Estimates, from a fitted model

# ML-estimated band-gap energy [eV]; ML-estimated thermal conductivity [W/(m K)]; ML-estimated enthalpy of formation [eV/atom]; ML-estimated melting point [K]
Sn0.9671Ti0.0299O = 1.29, 4.0, -1.50, 1145
KCuCs2Cl6 = 1.55, 0.69, -1.69, 690
ErSb3S6 = 1.30, 0.9, -0.77, 1065
SeO = 3.07, 3.7, -0.55, 496
SnAs2S6 = 2.08, 2.2, -0.25, 734
Na0.02Li1.98TiO3 = 3.77, 2.7, -2.89, 1483
Ba2Gd2S2O3 = 3.69, 1.9, -3.13, 2034
Sr2Cr0.15InMo0.85O6 = 1.43, 2.6, -2.59, 1982
Mg5CdGa6Se15 = 2.59, 2.1, -1.01, 1254
Ca2YbTa0.8Nb0.2O6 [#14] = 3.69, 2.7, -3.51, 2478
HgCl0.15Br0.85 = 2.69, 0.40, -0.55, 509
Li0.87InAg0.13Se2 = 2.03, 2.2, -0.90, 1134
LiGeNO = 4.81, 15, -1.39, 1562
Cd0.01In0.93Te0.07As0.99 = 0.58, 6.4, -0.27, 1114
Ag3Tb2KTe5 = 1.22, 0.62, -0.98, 1234
SrGe0.6Sn0.4S2 = 2.09, 0.9, -1.35, 1197
InI2.98Br0.02 = 2.30, 0.59, -0.60, 583
Eu3Bi4O9 = 1.65, 1.7, -2.17, 1419
B0.77Ga0.23As = 1.77, 130, -0.12, 1632
P0.9As0.1RuS = 1.17, 15, -0.65, 1632
ScAsS4 = 2.20, 2.7, -0.89, 1036
Ti2Lu2Se2O5 [#139] = 1.14, 2.4, -3.04, 1868
Tm4K2O7 = 5.40, 2.5, -3.43, 2140
Al3CdKO6 = 4.76, 3.1, -2.86, 1774
Li2CdSe4Si = 2.82, 1.7, -0.97, 1121
CdTeBr = 2.17, 0.63, -0.62, 781
LaY4Br6 = 0.61, 0.9, -1.72, 1307
Zn1.04Cu2.03Si0.248Se4Ge0.66Sn0.062 = 1.45, 2.2, -0.46, 1151
Bi2SeBr2O11 = 3.79, 1.0, -0.57, 769
Sn2Rb2IBr5 = 1.95, 0.36, -1.26, 630
Ba3Ir2O7 = 0.21, 2.3, -2.07, 1730
Hg0.1Zn0.9S = 2.86, 3.3, -0.95, 1661